Learned estimates of DFT results for known or invented materials (not calculations)

- Cd(0001)/monolayer h-BN contact: ML-r2SCAN+rVV10 with HSE06 band edges (remark: this method failed a lab check) Schottky barrier to the conduction band 2.4 eV
- monolayer SnO on Rh(110): ML-r2SCAN+rVV10 with HSE06 band edges (remark: this method failed a lab check) Schottky barrier to the conduction band 2.1 eV